crystal  theory  remark  work of separation [J/m²]
cubic LaMg₂(110) on a zircon-type HfSiO₄(110) substrate  ML-r²SCAN+rVV10  this method failed a lab check  1.35
I4/mmm BaO2(110) on P-4m2 AlInAs2(100) [zincblende (110)], fit 2  ML-r²SCAN+rVV10  this method failed a lab check  0.79
monoclinic Lu₂WO₆(100) on a cubic Mg₂Sn(110) substrate, lattice match 2  ML-r²SCAN+rVV10  this method failed a lab check  1.30
hexagonal Mg(0001) on a β-TeO₃(10-11) substrate  ML-r²SCAN+rVV10  this method failed a lab check  5.99
C15 PrMg₂(110) on a cubic Ag₃PO₄(110) substrate  ML-r²SCAN+rVV10  this method failed a lab check  3.57
Pm-3m Ca3SnO(100) on Cmcm NaAlF4(010)  ML-r²SCAN+rVV10  this method failed a lab check  0.60
hexagonal Nd(0001) on a monoclinic HfZrO₄(001) [ferroelectric hafnia (100)] substrate  ML-r²SCAN+rVV10  this method failed a lab check  2.20
cubic NaF(100) on a hexagonal Zr₅Al₃C(0001) substrate  ML-r²SCAN+rVV10  this method failed a lab check  0.79